Machine-learning estimates, not calculations

We ran ML-HSE06 on a tellurium atom occupying an oxygen site beside substitutional tantalum on the hafnium sublattice in HfO2 (Pca21) and found that its association energy for Ta_Hf(+1) + Te_O(+2) → Ta_Hf–Te_O(+3) is 0.16 eV.